Output of a DFT surrogate (not first-principles results):

With ML-r2SCAN, we obtain for InAuSiTe₄ (I4̄) a shear modulus of 16.7 GPa.

Calculations on amorphous Si88Y12 oxide with ML-r2SCAN+rVV10 (remark: a learned potential made the glass) yield a Young's modulus of 68 GPa.

With ML-r2SCAN, we obtain for NiRuCaSi₂ (I4̄m2) a bulk modulus of 122 GPa.

With ML-r2SCAN with HSE06 band edges, we obtain for a hydrogen interstitial in WSc₂O₆ (P4₂/mnm) (remark: further charges may be stable) a transition level above valence band (+1/0) of 3.27 eV.